Estimated by a model fitted to DFT

formula & functional & remark & separation work [J/m²] \\
\hline
tetragonal Ag$_{2}$BaGeS$_{4}$(001)/cubic CaSe(100) interface & ML-predicted r2SCAN+rVV10 & - & 0.43 \\
cubic ZnGa$_{2}$O$_{4}$(100)/tetragonal Cu$_{2}$CdGeTe$_{4}$(001) interface & ML-predicted r2SCAN+rVV10 & - & 0.97 \\
Fm-3m HoS(100) on I4/mmm Ca4P2O(001) & ML-predicted r2SCAN+rVV10 & this method failed a lab check: work of separation & 0.86 \\
orthorhombic TaB(010)/cubic PrHg(111) interface & ML-predicted r2SCAN+rVV10 & - & 3.25 \\
Pm-3m LaPd3(111) on P-6m2 GaSe(0001) & ML-predicted r2SCAN+rVV10 & this method failed a lab check: work of separation & 0.72 \\
orthorhombic NiB(010)/tetragonal AgAlSe$_{2}$(101) interface & ML-predicted r2SCAN+rVV10 & this method failed a lab check: work of separation & 1.29 \\
orthorhombic SrNbO$_{3}$(101)/cubic Ca(110) interface & ML-predicted r2SCAN+rVV10 & - & 1.76 \\
tetragonal Ta$_{3}$B$_{2}$(110)/cubic LaMg(100) interface & ML-predicted r2SCAN+rVV10 & - & 2.95 \\
cubic GaSb(110)/rhombohedral RbDyS$_{2}$(10-14) interface & ML-predicted r2SCAN+rVV10 & - & 0.47 \\
cubic HfN(100)/tetragonal Zr$_{5}$Te$_{4}$(110) interface & ML-predicted r2SCAN+rVV10 & - & 1.25 \\
orthorhombic TiGe$_{2}$(001)/cubic Mg$_{2}$Ge(110) interface & ML-predicted r2SCAN+rVV10 & this method failed a lab check: work of separation & 1.73 \\
cubic CaF$_{2}$(110)/rhombohedral NaScO$_{2}$(0001) interface & ML-predicted r2SCAN+rVV10 & - & 1.08 \\
tetragonal ZnAl$_{2}$Se$_{4}$(100)/orthorhombic Bi$_{2}$GeO$_{5}$(100) interface & ML-predicted r2SCAN+rVV10 & - & 1 \\
trigonal Ni$_{2}$In$_{3}$(0001)/rhombohedral NaLuS$_{2}$(0001) interface & ML-predicted r2SCAN+rVV10 & this method failed a lab check: work of separation & 0.57 \\
tetragonal Hf$_{3}$Ge(100)/cubic TiRe(110) interface & ML-predicted r2SCAN+rVV10 & - & 4.15 \\
cubic Y$_{2}$C$_{3}$(110)/tetragonal AlInAs$_{2}$(100) [zincblende (110)] interface & ML-predicted r2SCAN+rVV10 & this method failed a lab check: work of separation & 1.86 \\